Surrogate-model predictions

Compound; Symmetry; System; Theory; Remark; Result
monoclinic HfO₂; No. 14; complex of substitutional Be on the Hf site and substitutional As on the Hf site (BeHf–AsHf); estimated HSE06; shallow levels aren't counted; (-/3-) charge transition level above the VBM 3.68 eV
SiC; F-43m; Sr migration by the vacancy mechanism, 3C, on Si's site, paired with a vacancy of Si, charge +2; estimated r²SCAN; -; migration barrier 5.27 eV
wurtzite GaN; P63mc; Fe on Ga's site next to Zr on Ga's site; ML-HSE06; shallow levels aren't counted; (+/0) charge transition level above the VBM 2.13 eV